Surrogate-model predictions for possibly hypothetical materials

With ML-r2SCAN, we obtain for Rb3PtRh3O8 [R-3m] a m$_h$ of 5.4 m₀.
Calculations on the PtSi(100)/MgB$_9$N(0001) interface with ML-r²SCAN+rVV10 with HSE06 band edges (remark: this method failed a lab check) yield an E$_c$ − E$_F$ at the interface of 1.28 eV.
With an ML model of a learned potential, we obtain for amorphous 30.5Al$_2$O$_3$–25.8Ta$_2$O$_5$–29.7SiO$_2$–14.1TiO$_2$ (mol%) a ρ$_{mass}$ of 4.40 g/cm³.
With ML-r²SCAN+rVV10, we obtain for amorphous Si29Se43S28 (remark: a learned potential made the glass) a mass density ρ$_m$ of 2.80 g/cm³.
Calculations on the (103) surface of CaZn11 [I41/amd] with ML-r2SCAN yield a vacuum work function of 3.97 eV.
Calculations on KNaCdH$_4$ [P2$_1$/m] with ML-r2SCAN yield an electron effective mass of 0.67 m₀.
With ML-HSE06, we obtain for a $\mathrm{V_{O}}$ center in LiDyO$_2$ [P2$_1$/c] (remark: further charges may be stable; 4f levels left out) a (0/+) charge transition level above the VBM of 4.00 eV.
Calculations on a-LaO$_{0.863}$N$_{0.425}$ with ML-r²SCAN+rVV10 (remark: a learned potential made the glass) yield a mass density ρ$_m$ of 6.04 g/cm³.
Calculations on Ba$_2$SiOF$_6$ [P4$_1$] with ML-r2SCAN yield a static dielectric constant of 9.0.
With ML-vdW-DF-cx, we obtain for In$_9$Ag$_6$B$_8$Mo$_2$ [P-3m1] a predicted E$_g$ of 0.00 eV.
With ML-r2SCAN, we obtain for Na$_3$SnTa$_2$P$_3$ [Cm] a shear modulus of 25.2 GPa.
Calculations on the Cu(100)/1L-GeS contact with ML-r²SCAN+rVV10 yield a work of adhesion W$_{adh}$ for rigid separation of 1.27 J m-2.
Calculations on InAlTeO6 [P321] with ML-r²SCAN+rVV10 yield a bulk modulus of 193 GPa.
With ML-r²SCAN+rVV10, we obtain for I-42d AgAlTe2(101) on Pm-3m Rb3AuO(110) (remark: this method failed a lab check) an ideal work of separation (W$_{sep}$) of 0.45 J m-2.
Calculations on Zr$_6$Sn$_2$Si [P-62m] with ML-r2SCAN yield a shear modulus of 65 GPa.
With ML-r2SCAN, we obtain for LuTiO$_3$Cl [C2/m] an average LTC at 300 K excluding isotope scattering, from r2SCAN Boltzmann transport calculations of 4.0 W m-1 K-1.